compound	symmetry	functional	reflectivity for light of wavelength 650 nm [%]
HfNb4O	C2/c	ML-DFT-r2SCAN	59.6
Ca5Pd6Sn	Immm	ML-DFT-r2SCAN	67.9
CuSb2Sm	Pnma	ML-DFT-r2SCAN	49.8
B4NdTi	P6/mmm	ML-DFT-r2SCAN	47.5
MnNbV	Fddd	ML-DFT-r2SCAN	60.7
C4Cs3Ir6P2	R3	ML-DFT-r2SCAN	33.5
AlIrMnNi	F-43m	ML-DFT-r2SCAN	53.0
Zr5O3	Pmc21	ML-DFT-r2SCAN	50.0
AlRuZr6	C2/m	ML-DFT-r2SCAN	60.1
BaLa3Mg9Sn6Pd	P4/mmm	ML-DFT-r2SCAN	51.1
MgTi4Ni5	P4/mmm	ML-DFT-r2SCAN	38.8
Cr5Mg	Cmmm	ML-DFT-r2SCAN	51.0